Machine-learning estimates, not calculations

estimated r2SCAN+rVV10 predicts that zirconium monotelluride (11$\bar{2}$0) grown on ruthenium diantimonide (010) (remark: this method failed a lab check: work of separation) has a work of separation of 1.33 J/m².
estimated r2SCAN+rVV10 predicts that Be(0001) on TiSi(001) (FeB structure) (remark: this method has passed no lab check, and failed one on pairs that react) has a work of separation of 2.46 J/m².
estimated r2SCAN+rVV10 gives iridium oxide (100) grown on gold(100) a work of separation of 1.4 J/m².
estimated r2SCAN+rVV10 gives Nb$_{3}$Te(111) grown on Ba$_{3}$SnO(100) a work of separation of 1.83 J/m².
estimated r2SCAN+rVV10 gives thallium hexachloroplatinate (100) grown on gadolinium niobate (110) a work of separation of 0.41 J/m².
estimated r2SCAN+rVV10 gives tantalum monoboride (010) grown on TiNb$_{3}$O$_{6}$(10$\bar{1}$1) (remark: this method failed a lab check: work of separation) a work of separation of 2.38 J/m².
estimated r2SCAN+rVV10 gives P63/mmc MgMoN2(0001) on Cmc21 Ge2ON2(100) a work of separation of 3.23 J/m².
estimated r2SCAN+rVV10 gives dicobalt silicide (101) grown on iron palladium (101) a work of separation of 4.02 J/m².